## orthorhombic Sn7SbO16 (Immm, orthorhombic), neutral O vacancy (V_O), under oxygen-rich conditions
ML-DFT-r2SCAN results
E_form: 3.46 eV

## tetragonal NdTiBi3 (P-4b2, tetragonal), neutral Ti vacancy (V_Ti), under titanium-rich conditions
ML-r²SCAN+rVV10 results
E_form: 1.06 eV

## tetragonal HfP2 (I4/mcm, tetragonal), neutral Hf vacancy (V_Hf), under hafnium-rich conditions
ML-DFT-r2SCAN results
E_form: 4.67 eV

## trigonal Mg2YAgAsCl5 (P3m1, trigonal), neutral Cl vacancy (V_Cl), under chlorine-rich conditions
ML-r²SCAN+rVV10 results
E_form: 4.21 eV

## monoclinic SrFeN2 (P21/c, monoclinic), neutral N vacancy (V_N), under nitrogen-rich conditions
ML-DFT-r2SCAN results
E_form: 0.77 eV

## tetragonal CuGa3P2S2 (P-4m2, tetragonal), neutral Cu vacancy (V_Cu), under copper-rich conditions
ML-DFT-r2SCAN results
E_form: 0.43 eV

## rhombohedral YSnGeSi6O (R-3m, rhombohedral), neutral O vacancy (V_O), under oxygen-rich conditions
ML-DFT-r2SCAN results
E_form: 5.52 eV

## cubic CoGeS (P213, cubic), neutral S vacancy (V_S), under sulfur-rich conditions
ML-r²SCAN+rVV10 results
E_form: 2.81 eV

## TaGe2 (I4/mmm), neutral Ge vacancy, Ge-rich
ML-DFT-r2SCAN results
E_form: 1.38 eV

## orthorhombic Sr6Hf3Ag3Pd2S17 (Cmc21, orthorhombic), neutral Hf vacancy (V_Hf), under hafnium-rich conditions
ML-DFT-r2SCAN results
E_form: 7.03 eV

## hexagonal Hf5Sn3P (P63/mcm, hexagonal), neutral P vacancy (V_P), under phosphorus-rich conditions
ML-DFT-r2SCAN results
E_form: 2.56 eV

## tetragonal LaNi3MoPt12 (I4/mmm, tetragonal), neutral Pt vacancy (V_Pt), under platinum-rich conditions
ML-DFT-r2SCAN results
E_form: 0.81 eV

## orthorhombic Ba2Ta2O7 (Cmc21, orthorhombic), neutral O vacancy (V_O), under oxygen-rich conditions
ML-DFT-r2SCAN results
E_form: 6.22 eV

## monoclinic NiMoO4 (P2/c, monoclinic), neutral Ni vacancy (V_Ni), under nickel-rich conditions
ML-r²SCAN+U results
E_form: 5.23 eV

## NaNb3O8 (Ibam), neutral O vacancy, O-rich
ML-DFT-r2SCAN results
E_form: 4.70 eV

## triclinic Zr7TaO16 (P1, triclinic), neutral O vacancy (V_O), under oxygen-rich conditions
ML-DFT-r2SCAN results
E_form: 5.88 eV

## ScAsSe (P4/nmm), neutral Se vacancy, Se-rich
ML-DFT-r2SCAN results
E_form: 2.11 eV

## trigonal Zn5S4Se (P3m1, trigonal), neutral Se vacancy (V_Se), under selenium-rich conditions
ML-r²SCAN+rVV10 results
E_form: 3.52 eV

## orthorhombic SrPtIn (Pnma, orthorhombic), neutral Sr vacancy (V_Sr), under strontium-rich conditions
ML-DFT-r2SCAN results
E_form: 2.83 eV

## monoclinic CsCdTe2 (P21/c, monoclinic), neutral Te vacancy (V_Te), under tellurium-rich conditions
ML-r²SCAN+rVV10 results
E_form: 1.04 eV

## monoclinic Ta2Cr2C3 (C2/m, monoclinic), neutral Cr vacancy (V_Cr), under chromium-rich conditions
ML-DFT-r2SCAN results
E_form: 2.47 eV

## orthorhombic Si5NiC3 (Cmce, orthorhombic), neutral Si vacancy (V_Si), under silicon-rich conditions
ML-DFT-r2SCAN results
E_form: 2.09 eV

## cubic Am2Ge2O7 (Fd-3m, cubic), neutral O vacancy (V_O), under oxygen-rich conditions
ML-DFT-r2SCAN results
E_form: 4.42 eV

## hexagonal AlTa4S8 (P63/mmc, hexagonal), neutral Ta vacancy (V_Ta), under tantalum-rich conditions
ML-DFT-r2SCAN results
E_form: 4.14 eV

## monoclinic In5As3S3 (Cm, monoclinic), neutral S vacancy (V_S), under sulfur-rich conditions
ML-r²SCAN+rVV10 results
E_form: 2.04 eV

## orthorhombic Zr3Co (Cmcm, orthorhombic), neutral Zr vacancy (V_Zr), under zirconium-rich conditions
ML-DFT-r2SCAN results
E_form: 2.67 eV

## LuCo2Tl (Pmma), neutral Co vacancy, Co-rich
ML-DFT-r2SCAN results
E_form: 0.71 eV

## orthorhombic Rb2MnO2 (Ibam, orthorhombic), neutral Rb vacancy (V_Rb), under rubidium-rich conditions
ML-r²SCAN+rVV10 results
E_form: 1.55 eV

## tetragonal Ge2AsO6 (P42/mnm, tetragonal), neutral O vacancy (V_O), under oxygen-rich conditions
ML-DFT-r2SCAN results
E_form: 2.60 eV

## tetragonal NbO(AsO4) (P4/n, tetragonal), neutral As vacancy (V_As), under arsenic-rich conditions
ML-DFT-r2SCAN results
E_form: 9.24 eV

## Tl2Mg12Cd4InAlSe18 (P1), neutral Cd vacancy, Cd-rich
ML-DFT-r2SCAN results
E_form: 0.90 eV

## orthorhombic TaNb2WS8 (Imm2, orthorhombic), neutral Nb vacancy (V_Nb), under niobium-rich conditions
ML-DFT-r2SCAN results
E_form: 6.08 eV